Surrogate-model predictions for real and hypothetical materials (not simulated directly)

[ML-r2SCAN meta-GGA] Li₃Zn₂GaO₆ in C2/c: effective mass of a hole (m*h) = 2.33 m₀
[ML-r2SCAN+rVV10] CsRb₃K₂I₆ in C2/m: effective mass of a hole (m*h) = 2.96 m₀
[ML-r2SCAN+rVV10] TlInCl2 in P4mm: effective mass of a hole (m*h) = 0.49 m₀
[ML-r2SCAN+rVV10] B24H30N4MgO2 in P-1: effective mass of a hole (m*h) = 15.9 m₀
[ML-r2SCAN meta-GGA] Bi₁₅Sc₁₆WO₄₈ in R3: effective mass of a hole (m*h) = 23.2 m₀
[ML-r2SCAN+U+rVV10] KCaMnVBiCl₁₂ in P3̄1c: effective mass of a hole (m*h) = 11.4 m₀
[ML-r2SCAN meta-GGA] BaAgAuS₂ in Cmme: effective mass of a hole (m*h) = 0.44 m₀
[ML-r2SCAN+U] Ba9Sr6Fe6Co4S30 in C2/c: effective mass of a hole (m*h) = 8.7 m₀